Estimates for ideal, clean interfaces

With surrogate r2SCAN+rVV10, we obtain for P42/mnm MoO2(001) on Fm-3m Co(110) a W_sep of 2.06 J/m^2.
Calculations on the La(100) (Fm-3m)/CoSi2(111) (Fm-3m) interface with surrogate r2SCAN+rVV10 yield a W_sep of 3.24 J/m^2.
With surrogate r2SCAN+rVV10, we obtain for the Cs2HgO2(001) (I4/mmm)/MgO(100) (Fm-3m) interface a W_sep of 0.23 J/m^2.
With surrogate r2SCAN+rVV10, we obtain for Pm-3m YbIn(100) on Fd-3m ZnCr2O4(100) (remark: this method failed a lab check: work of separation) a W_sep of 3.09 J/m^2.
Calculations on the InF3(01-12) (R-3c)/Ca3V2O8(100) (C2/m) interface with surrogate r2SCAN+rVV10 yield a W_sep of 1.22 J/m^2.
Calculations on the Ti2GaN(0001) (P63/mmc)/Co(10-11) (P63/mmc) interface with surrogate r2SCAN+rVV10 yield a W_sep of 5.32 J/m^2.
Calculations on Pmmn Cu3Al(001) on Pm-3m ScPt(110) with surrogate r2SCAN+rVV10 yield a W_sep of 2.66 J/m^2.
With surrogate r2SCAN+rVV10, we obtain for the CaCl2(010) (Pnnm)/CdSe(100) (F-43m) interface a W_sep of 0.58 J/m^2.
Calculations on Pm-3m BaSnO3(100) on Fd-3m ZnCr2O4(100) with surrogate r2SCAN+rVV10 yield a W_sep of 2.04 J/m^2.
With surrogate r2SCAN+rVV10, we obtain for R-3m Ca2PI(0001) on Pnma MgB4(100) a W_sep of 0.34 J/m^2.
Calculations on the PtSi(100) (Pnma)/LaMg2(100) (Fd-3m) interface with surrogate r2SCAN+rVV10 yield a W_sep of 3.05 J/m^2.
Calculations on the LaMg2(111) (Fd-3m)/LiRhO2(0001) (R-3m) interface with surrogate r2SCAN+rVV10 (remark: this method failed a lab check: work of separation) yield a W_sep of 1.61 J/m^2.